# Neural-network predictions for possibly hypothetical materials (not simulated directly)

[an ML model of a dielectric-dependent hybrid + SOC] Pb0.5Ca0.5ZrO3/Pb0.5Ba0.5TiO3 heterostructure on a (001) LaScO3 substrate (remark: this method failed a lab check): valence band step from Ba0.5Pb0.5TiO3 to Ca0.5Pb0.5ZrO3 = 0.20 eV
[ML-r²SCAN] stack with a mixed oxide of sodium (75%) and silver (25%) between amorphous SiO2 and amorphous HfO2 (remark: a learned potential made the glass; this method failed a lab check; the HfO2 is largely crystalline): ΔV_th = -1.539 V
[ML-PBEsol] NaNbTeO6 (Imma), neutral O vacancy, O-rich: E_form = 2.04 eV
[ML-r²SCAN] Rh (Fm-3m), dilute Au solute: ΔH_sol (elemental solute reference) = 0.79 eV